Surrogate-model predictions

TiAl(101) in contact with SrF2(110) | ML-predicted r2SCAN+rVV10 (remark: this method failed a lab check: a work of adhesion's change between two substrates) | W_sep: 0.7 J m-2
NbIr(110)/Ag(111) | ML-predicted r2SCAN+rVV10 | W_sep: 3 J m-2
Sr(0001)/Bi2O2Te(101) | ML-predicted r2SCAN+rVV10 (remark: this method failed a lab check: work of separation) | W_sep: 1.8 J m-2
PrMg(100)/ZrTe(10-10) | ML-predicted r2SCAN+rVV10 | W_sep: 1.7 J m-2